# Output of a DFT surrogate for known or invented materials

compound, space group, system, functional, remark, result
Pr4Ni3Zn, Pmm2, -, ML-r²SCAN, -, bulk modulus K 59 GPa
TiCaN2, "R-3m, rhombohedral", (10-14) slab, ML-r2SCAN+rVV10, -, surface formation energy 1.03 J/m2
SrGa3AlThN6, P1, -, ML-GGA-PBEsol, -, static relative permittivity 18.0
TiSi2(010) (Fddd)/Ta5Si3(110) (I4/mcm), -, -, ML-r2SCAN+rVV10, this method failed a lab check, ideal work of separation (W_sep) 4.17 J/m2
Rb2As3, "Fmmm, orthorhombic", "arsenic-on-rubidium antisite defect (As(Rb)), under the most favorable growth conditions for the defect", ML-r2SCAN with HSE06 band edges, further charges may be stable, defect formation enthalpy with the Fermi energy at midgap 1.05 eV
Hf2Ca4Se5S3, "P6_3mc, hexagonal", -, ML-r2SCAN+rVV10, without LO-TO splitting, highest optical phonon frequency at Γ 342 cm^-1
Cmcm BaZnOS(001) on P42/ncm AuI(001), -, -, ML-r2SCAN+rVV10 with HSE06 band edges, -, barrier height for holes going from BaZnOS to AuI 0.27 eV
ScMn deposited on a-Al2O3, -, -, ML-r²SCAN, a learned potential made the glass; this method failed a lab check, effective work function 3.39 eV
"AgNbO3/BaSnO3 heterojunction, strained to KTaO3 (001)", -, -, an ML model of a dielectric-dependent hybrid + spin-orbit coupling, this method failed a lab check, barrier height for holes going from AgNbO3 to BaSnO3 1.28 eV
CaMoO4, P-1, "Mo and Ca on each other's sites, charge: 0", ML-r²SCAN, -, formation energy of a pair of neighbouring anti-site defects 5.36 eV
RuZrP2, "Immm, orthorhombic", (100) slab, ML-r2SCAN+rVV10, -, vacuum work function 4.52 eV
TaErSr2O6, "P2_1/c, monoclinic", -, ML-r2SCAN+rVV10, without LO-TO splitting, highest optical phonon frequency at Γ 816 cm^-1
amorphous Hf55Ta23Al22 oxide, -, -, ML-r²SCAN, a learned potential made the glass, total dielectric constant (electronic + ionic) 16.9
RhSrGeSi2, "I4mm, tetragonal", -, ML-r²SCAN, -, r2SCAN plasma frequency 4.43 eV
CdAg2F4, "P-1, triclinic", -, ML-r²SCAN, -, shear modulus G 10.7 GPa
Ca5TeSe4, R3m, (01-18) surface, ML-r2SCAN+rVV10, -, surface formation energy 0.52 J/m2